README: all listed values are machine-learned estimates of what the stated method would give and should not be cited as calculations or measurements. Some random noise has been added.

Evaluating the interstitial trapping energy for the defect in α-germanium made by adding one B atom in an interstitial position to a complex of one vacancy and two Zn on adjoining lattice sites (remark: all defects neutral) with ML-HSE06 gives 4.3 eV.
The value we adopt for the ML-HSE06 overall binding energy of a cluster of one Bi and two Si substituted next to a vacancy in diamond-cubic Ge (Fd-3m) (remark: all defects neutral) is 1.9 eV.
In the ML-HSE06 description of interstitial Au next to interstitial Sc in diamond cubic Si (Fd-3m), the binding energy (positive if they attract) (between neutral defects) is about 1.91 eV.
Question: For a vacancy whose nearest neighbours include two Bi and two S in diamond cubic silicon (Fd$\bar{3}$m, no. 227), what is the overall cluster binding energy (all species neutral, positive when more stable than the fully separated parts) in ML-HSE06? Answer: 9.4 eV.
For the Co interstitial attached to a single Te4V defect in diamond cubic Si (Fd-3m), the incremental binding energy (separate cluster and interstitial minus the combined complex, all neutral) expected from ML-HSE06 is 0.7 eV.
Within the ML-HSE06 approximation, the E_b (positive means attraction) for neutral pair from neutral constituents for the complex formed by Ba incorporated on the Ge sublattice and the B interstitial in zinc-blende SiGe (F-43m, ordered mixed crystal) takes the value about 2.9 eV.
Note on a Mg substitutional on Si complexed with a N substitutional on Ge in zinc blende SiGe (F4̄3m, No. 216, chemically ordered alloy): pairing energy for neutral defects (energy cost of separating the pair) with ML-HSE06 is 2.59 eV.
The ML-HSE06 functional places the interstitial trapping energy (energy before capture minus energy after, neutral charge states throughout) for the Cu_i defect held at a single Ga4V defect in diamond-cubic germanium at about 2.4 eV.
For diamond cubic Si (Fd-3m, #227) containing an interstitial vanadium atom attached to a vacancy whose nearest neighbours include one Se (remark: all defects neutral), ML-HSE06 gives the interstitial-to-cluster binding energy as about 3.3 eV.
Estimated full dissociation energy (cost of separating the cluster into a vacancy and individual dopants, all neutral) for a vacancy decorated with one N and three Sn on adjacent substitutional sites in diamond cubic silicon (ML-HSE06): 5.0 eV.
According to ML-HSE06, the total binding energy (neutral cluster relative to all its separate neutral parts, positive if bound) for a cluster of one Te and two Bi substituted next to a vacancy in diamond-cubic Ge (Fd-3m) equals 6.07 eV.
The short answer is that the ML-HSE06 interstitial binding energy (relative to the existing neutral cluster and a distant neutral interstitial, positive if bound) for Mn at an interstitial site attached to the vacancy-centred B4V cluster in Si is 1.7 eV.
Q: What is the ML-HSE06 association energy for neutral pair from neutral constituents (positive = bound) for vanadium in an interstitial position paired with a substitutional chlorine dopant in Si? A: 2.0 eV.
At the ML-HSE06 level, the binding energy (positive if they attract) (between neutral defects) for interstitial Fe next to interstitial Ta in germanium is 1.6 eV.
Note that the ML-HSE06 E_bind (positive if bound) for neutral defects for Ni at an interstitial site adjacent to Ni at an interstitial site in diamond cubic Si is about 0.7 eV.
Modelling In on Ge's site next to Sn on Ge's site in zinc-blende SiGe (F-43m, an ordered alloy) with ML-HSE06, one finds that the binding energy (positive if they attract) (between neutral defects) is about 0.3 eV.
Method: ML-HSE06; property: E_bind (neutral pair from neutral constituents, positive = bound); structure: the As_Si–Cr_Si center in diamond cubic Si (Fd-3m); value: about 1.92 eV.
